Task: estimate the ML-HSE06 + spin-orbit coupling result for the interface of GaAs with In0.4375Al0.0625Ga0.5P, strained to InP (001) (remark: this method failed a lab check).
Answer: CBM of In0.4375Al0.0625Ga0.5P relative to GaAs 0.35 eV

Task: estimate the ML-HSE06 result for As36S12Si52 glass (remark: a learned potential made the glass).
Answer: estimated gap without tail states 2.04 eV

Q: What does ML-r2SCAN+rVV10 give for a dilute solid solution of copper in rhombohedral bismuth (Bi) (R-3m)?
A: The solution energy E_sol (elemental solute reference) is 1.65 eV.

Task: estimate the ML-r2SCAN result for orthorhombic GaSiP3 (Pnma).
Answer: ion-clamped dielectric constant (r²SCAN) 13.8

Task: estimate the ML-r2SCAN result for monoclinic La4CO2S (P2/m).
Answer: bulk resistivity at room temperature 31.6 μΩ·cm

Task: estimate the ML-r2SCAN+rVV10 result for P42/n Nb3Si(100) on C2/m Ga2O3(100) (remark: this method failed a lab check).
Answer: work of separation W_sep 1.86 J m⁻²

Q: What does ML-r2SCAN give for orthorhombic lithium orthoantimonate (Li3SbO4) (Pmn2_1)?
A: The high-frequency relative permittivity is 2.90.

Q: What does ML-HSE06 give for Ge58Te42 glass (remark: a learned potential made the glass)?
A: The estimated gap without tail states is 1.26 eV.

Q: What does ML-r2SCAN give for orthorhombic tungsten rhodium boride (WRh2B4) (Immm)?
A: The Drude plasma frequency is 4.86 eV.

Task: estimate the ML-r2SCAN+U result for orthorhombic nickel magnesium cobalt fluoride (NiMgCo2F8) (Cmmm).
Answer: estimated energy gap 3.85 eV

Q: What does ML-r2SCAN give for Pd3Ni in contact with ZrO2 (remark: a learned potential made the glass)?
A: The W_sep (unrelaxed) is 1.44 J m⁻².

Task: estimate the ML-r2SCAN+rVV10 with HSE06 band edges result for a F-43m LiAlGe (110)/F-43m GaAs (110) junction.
Answer: VBM of LiAlGe relative to GaAs 0.78 eV

Task: estimate the ML-PBEsol result for cubic Fe-Sn compound FeSn7 (Im-3m).
Answer: enthalpy of formation 0.11 eV atom⁻¹

Q: What does ML-r2SCAN+rVV10 give for monoclinic cerium mercury telluride (Ce2HgTe4) (C2/m)?
A: The enthalpy of formation is -1.19 eV atom⁻¹.

Task: estimate the ML-r2SCAN result for monoclinic AgScSeTe (Cm) (remark: without LO-TO splitting).
Answer: highest optical phonon frequency at Γ 240 cm⁻¹

Task: estimate the ML-HSE06 + spin-orbit coupling result for the interface of Si1−xGex (x = 0.90625) with Hg0.3125Cd0.0625Mg0.625S, strained to GaAs (001) (remark: this method failed a lab check).
Answer: CBM of Hg0.3125Cd0.0625Mg0.625S relative to Si0.09375Ge0.90625 -0.36 eV

Task: estimate the ML model of a learned potential result for amorphous As52La48 oxide.
Answer: mass per unit volume 5.05 g/cm^3

Task: estimate the ML-r2SCAN+rVV10 with HSE06 band edges result for the point defect Hg_Te in cubic ordered Mg0.25Hg0.75Te (P-43m) (in the growth limit that most favours this defect) (remark: further charges may be stable).
Answer: defect formation energy at mid-gap 1.15 eV

Q: What does ML-r2SCAN give for an amorphous SiO2/HfO2 gate stack with 75% Po–25% Rb oxide dipole layer (remark: a learned potential made the glass; this method failed a lab check; the HfO2 is largely crystalline)?
A: The V_th shift is -1.218 V.

Q: What does ML-DD-RSH-CAM give for the point defect V_Nb in triclinic barium niobium fluoride (Ba9Nb7F53) (P1) (remark: further charges may be stable)?
A: The (+/0) level relative to the valence band maximum is 3.04 eV.

Task: estimate the ML-r2SCAN result for cubic lanthanum platinum silicide (LaPt4Si12) (Im-3).
Answer: estimated energy gap 0.00 eV

Q: What does ML-r2SCAN give for the (20-1) surface of Co7Ca45 (C2/m)?
A: The E_ad of C using r²SCAN is 2.24 eV.

Task: estimate the ML-HSE06 result for O on N's site in Sc3AlN4 (R-3m) (remark: further charges may be stable).
Answer: (+/0) level relative to the valence band maximum 1.53 eV

Q: What does ML-r2SCAN give for Si22Ge19Se59 glass (remark: a learned potential made the glass)?
A: The dielectric constant κ (static) is 9.6.